## orthorhombic CuAu2TaTe4 (space group Pma2, no. 28), H_i
an ML model of the study of a defect (r2SCAN+rVV10, against HSE06's band edges) results
remark: further charges may be stable
defect's formation energy in mid-gap, under the growth that favours it: 1.33 eV

## hexagonal W3Te2Se4 (space group P-6m2, no. 187), N_Te, at the allowed chemical potentials that minimize its formation energy
ML-r2SCAN+rVV10 with HSE06 band edges results
remark: further charges may be stable
formation energy with Fermi level in mid gap: 0.89 eV

## tetragonal ordered CuGa0.5Al0.5Se2 (space group I-42m, no. 121), Ca_Al, at the allowed chemical potentials that minimize its formation energy
ML-r2SCAN with HSE06 band edges results
remark: further charges may be stable
formation energy with Fermi level in mid gap: 1.14 eV

## YSc3O6 (space group P21/m), interstitial Li
an ML model of the study of a defect (r2SCAN, against HSE06's band edges) results
remark: further charges may be stable
defect's formation energy in mid-gap, under the growth that favours it: -1.16 eV